Estimates for ideal, clean interfaces

Compound & Theory & Separation work [J/m²] \\
\hline
cubic SnTe(111) covered by orthorhombic BaSi₂O₅(100) & ML-r²SCAN+rVV10 & 0.66 \\